Estimated by a model fitted to DFT

[ML-r²SCAN+rVV10] Ca(100) with a Co2Al9(001) overlayer: work of separation = 1.88 J/m²
[ML-r²SCAN+rVV10] MgO2H2(0001) with a BeO(0001)A overlayer: work of separation = 0.69 J/m²
[ML-r²SCAN+rVV10] MgAl2C2(0001) with a Li3Sb(111) overlayer: work of separation = 0.91 J/m²
[ML-r²SCAN+rVV10] Ni3Sn4(001) with a CoAl(110) overlayer: work of separation = 2.52 J/m²